ML-r²SCAN gives ZrCuSiP (P4/nmm) an enthalpy of formation of -0.80 eV atom⁻¹. ML-r²SCAN+rVV10 predicts that Y₉Sb₃P₈SeS₃ (Pc) has an enthalpy of formation of -1.62 eV atom⁻¹.